Crystal  Symmetry  System  Theory  Remark  Result
CeRh2Au  Fm-3m  (110) surface  ML-r²SCAN  -  WF 3.5 eV
ThSn3Ge4O16  P2_1  -  ML-r2SCAN, quasi-harmonic to first order  -  average linear CTE at room temperature (r2SCAN) 3 ppm/K
GaAs/In0.25Ga0.75As0.375P0.625 heterojunction (substrate: InP(001))  -  -  ML-HSE06 + SOC  this method failed a lab check  valence-band offset (first layer minus the second layer) 0.2 eV
Rb2TeCl6  Fm-3m  -  ML-r2SCAN and r2SCAN+rVV10  -  static relative permittivity 7
Li3Cu2W4O16  P1  at a temperature of 300 K  ML-r2SCAN+U  -  isotopically pure κph 3.1 W/m·K
amorphous Si55Ta32Zr6Al7 oxide  -  -  ML-r2SCAN with HSE06's shift  a learned potential made the glass; this method failed a lab check  estimated optical band gap Eg from the Tauc plot 5.2 eV
Tm8Cr4Ga3Sb  Amm2  -  ML-r2SCAN, quasi-harmonic to first order  -  average linear CTE at room temperature (r2SCAN) 12 ppm/K
Ta24Hf5VO36  P-1  (001) surface plane  ML-r²SCAN  -  surface energy γ 1.3 J m-2
amorphous Bi35Si34Zr31 oxide  -  -  ML-r2SCAN+rVV10  a learned potential made the glass  Young's modulus 72 GPa
SrAl2O4  Pnma  (001) surface plane  ML-r2SCAN+rVV10  -  surface energy γ 1.4 J m-2
kieserite (MgSO4·H2O)  -  point defect N_O  ML-r2SCAN with HSE06 band edges  further charges may be stable  (0/-) acceptor level above the valence band 2.7 eV
Mg2SiGeN4  Pmn2_1  (210) surface plane  ML-r²SCAN  -  surface energy γ 1.8 J m-2
Pt5Ni7  Cmmm  (061) surface plane  ML-r²SCAN  -  WF 5.1 eV
KTiIO6  P312  -  ML-r²SCAN  -  effective hole mass 9 m_e
O12H21N2NaSi  P-1  -  ML-r2SCAN+rVV10  -  enthalpy of formation -1.2 eV/atom
ReO2F3  P2_1/c  (001) surface plane, from the bulk band edges  ML-r2SCAN+rVV10  -  IP 9.6 eV
CrVO4  I4_1/amd  at a temperature of 300 K  ML-r²SCAN  -  isotopically pure κph 12 W/m·K
CuNiZn  F-43m  (100) surface  ML-r²SCAN  -  surface energy γ 1.7 J m-2
NbVGe2Sb2  P4mm  (101) surface plane  ML-r²SCAN  -  WF 4.7 eV
amorphous SiO2/HfO2 with an oxide layer of 75% Ag and 25% Ca  -  -  ML-r²SCAN  a learned potential made the glass; this method failed a lab check; the HfO2 is largely crystalline  ΔVt -0.98 V
LaYTeO6  P2_12_12_1  neutral point defect V_La, under lanthanum-rich conditions  ML-r²SCAN  -  E_f 14.5 eV
Ca4LaTe5  R-3m  -  ML-r2SCAN+rVV10  -  modulus of elasticity in shear 27 GPa
KGeSb  P6_3mc  -  ML-r2SCAN+rVV10  -  effective mass of electrons 0.23 m_e
AgAs2  P2_1/c  at a temperature of 300 K  ML-r²SCAN  -  isotopically pure κph 0.9 W/m·K
NiCoGeO4  Imma  -  ML-r2SCAN+U  -  effective mass of electrons 0.4 m_e
MnCo4Al  F-43m  -  ML-r2SCAN, quasi-harmonic to first order  -  average linear CTE at room temperature (r2SCAN) 12 ppm/K
Li2BaTe2  P-3m1  -  ML-r2SCAN+rVV10  -  effective hole mass 0.8 m_e
ZrCr2 deposited on CdTe (110)  -  -  ML-r²SCAN  -  interfacial energy σ 0.5 J m-2
GeBi2Te4  R3m  point defect As_Ge  ML-r2SCAN+rVV10 with HSE06 band edges  further charges may be stable  (0/-) acceptor level above the valence band 0.5 eV
HBr  Pnma  (010) surface plane  ML-r2SCAN+D4  -  IP 7.6 eV
LaPd2B2C  I4/mmm  -  ML-r²SCAN  -  enthalpy of formation -0.6 eV/atom
Ca2Rh8P  Amm2  -  ML-r²SCAN  -  enthalpy of formation -0.4 eV/atom